Machine-learning estimates, not calculations

1. P-4m2 HgCdTe2(001) [zincblende (100)] on P43212 Y2Ge2O7(001): estimated r2SCAN+rVV10 ideal work of separation 0.6 J/m^2
2. P63/mmc InSe(0001) on P-3m1 Ge2As2Te5(0001): estimated r2SCAN+rVV10 ideal work of separation 0.27 J/m^2
3. cubic Mo3Al2C(100)/hexagonal titanium diboride (10-12) interface: estimated r2SCAN+rVV10 ideal work of separation 4.46 J/m^2
4. cobalt aluminide (110)/zirconia(210) (polar orthorhombic hafnia type) interface: estimated r2SCAN+rVV10 (remark: this method failed a lab check: a work of adhesion's change between two substrates) ideal work of separation 1.32 J/m^2
5. P63/mmc Ti2AlC(0001) on I4/mmm Rb2CaH4(001): estimated r2SCAN+rVV10 (remark: this method failed a lab check: work of separation) ideal work of separation 0.97 J/m^2
6. tetragonal silver aluminum sulfide (101)/tetragonal germanium dioxide (100) interface: estimated r2SCAN+rVV10 ideal work of separation 0.47 J/m^2
7. hexagonal hafnium diboride (10-11)/rhombohedral AgScO2(01-12) interface: estimated r2SCAN+rVV10 (remark: this method failed a lab check: work of separation) ideal work of separation 2.1 J/m^2
8. hexagonal thallium(0001)/cubic gallium antimonide (110) interface: estimated r2SCAN+rVV10 (remark: this method failed a lab check: work of separation) ideal work of separation 0.59 J/m^2
9. cubic niobium-tin(110)/cubic zinc sulfide (110) interface: estimated r2SCAN+rVV10 (remark: this method failed a lab check: work of separation) ideal work of separation 2.6 J/m^2
10. tetragonal Hf2Ge(101)/trigonal Ni2In3(01-11) interface: estimated r2SCAN+rVV10 ideal work of separation 2.54 J/m^2
11. R-3m B13C2(01-12) on Im-3m Na(111): estimated r2SCAN+rVV10 ideal work of separation 1.85 J/m^2
12. trigonal nickel ditelluride (0001)/cubic palladium diantimonide (100) interface: estimated r2SCAN+rVV10 ideal work of separation 0.67 J/m^2
13. cubic copper(110)/tetragonal Ba2OTe(001) interface: estimated r2SCAN+rVV10 (remark: this method failed a lab check: work of separation) ideal work of separation 0.82 J/m^2
14. niobium(110)/tugarinovite-type tungsten dioxide (111) interface: estimated r2SCAN+rVV10 (remark: this method has passed no lab check, and failed one on pairs that react) ideal work of separation 3.11 J/m^2
15. hexagonal Hf5Al3N(10-11)/cubic ruthenium aluminide (110) interface: estimated r2SCAN+rVV10 ideal work of separation 3.79 J/m^2
16. Pa-3 ZnSe2(110) on Fm-3m NaI(110): estimated r2SCAN+rVV10 ideal work of separation 0.58 J/m^2
17. cubic cadmium fluoride (111)/tetragonal Ca4Bi2O(001) interface: estimated r2SCAN+rVV10 ideal work of separation 0.94 J/m^2
18. cubic niobium nitride (100)/trigonal Ni2In3(0001) interface: estimated r2SCAN+rVV10 ideal work of separation 1.41 J/m^2
19. tetragonal cadmium tin arsenide (101)/tetragonal magnesium bismuthate (101) interface: estimated r2SCAN+rVV10 ideal work of separation 1.82 J/m^2
20. monoclinic tantalum ditelluride (20-1)/cubic VIr3(111) interface: estimated r2SCAN+rVV10 ideal work of separation 1.51 J/m^2
21. P4/mmm PdHg(101) on I41/amd HfSiO4(100): estimated r2SCAN+rVV10 (remark: this method failed a lab check: work of separation) ideal work of separation 0.58 J/m^2
22. cubic silver(111)/cubic HoRh(111) interface: estimated r2SCAN+rVV10 ideal work of separation 2.45 J/m^2
23. cubic ScRh3(111)/hexagonal tungsten carbide (10-10) interface: estimated r2SCAN+rVV10 ideal work of separation 4.8 J/m^2
24. cubic copper niobium sulfide (100)/cubic potassium magnesium hydride (100) interface: estimated r2SCAN+rVV10 ideal work of separation 0.7 J/m^2